A B dopant on a Sr site in Ca1 Mg1 P2 Sr1 (#2) was studied in ML-DFT-HSE06 (remark: further charges may be stable), where its transition level above valence band (0/-1) equals 1.41 eV.

Within ML-r2SCAN with HSE06 band edges, a vacant As site in chalcopyrite MgGeAs2 (remark: further charges may be stable) is found to have a transition level above valence band (0/-1) of 0.62 eV.

Mn on Sc's site in ScAl3C3 (Pnma) was studied in ML-DFT-HSE06 (remark: further charges may be stable), where its transition level above valence band (0/-1) equals 0.27 eV.

An Al dopant on a Th site in Li4 O4 Th1 (#63) was studied in ML-DFT-HSE06 (remark: further charges may be stable), where its transition level above valence band (0/-1) equals 1.14 eV.

Within ML-r2SCAN with HSE06 band edges, a vacant N site in Mg2 N3 P1 Si2 (#5) (remark: further charges may be stable) is found to have a transition level above valence band (0/-1) of 3.10 eV.

Zn on C's site in C (Fd-3m) was studied in ML-DFT-r2SCAN (remark: further charges may be stable), where its transition level above valence band (0/-1) equals 1.90 eV.

Within ML-DFT-HSE06, a N dopant on an O site in Ba1 O6 Pd1 Te1 (#149) (remark: further charges may be stable) is found to have a transition level above valence band (0/-1) of 2.61 eV.

Within ML-r2SCAN with HSE06 band edges, a N dopant on an O site in Mg1 O6 Pt3 (#65) (remark: further charges may be stable) is found to have a transition level above valence band (0/-1) of 0.34 eV.

Within ML-r2SCAN with HSE06 band edges, a F dopant on an O site in Mg2 O3 Sr1 (#71) (remark: further charges may be stable) is found to have a transition level above valence band (0/-1) of 5.03 eV.

A vacant C site in Al6 C1 N4 O1 (#4) was studied in ML-DFT-HSE06 (remark: further charges may be stable), where its transition level above valence band (0/-1) equals 4.29 eV.

A Li dopant on a Mg site in antifluorite Mg2C was studied in ML-DFT-HSE06 (remark: further charges may be stable), where its transition level above valence band (0/-1) equals 0.04 eV.

An As dopant on a S site in Ag1 Al1 S5 Zn3 (#1) was studied in ML-r2SCAN with HSE06 band edges (remark: further charges may be stable), where its transition level above valence band (0/-1) equals 1.15 eV.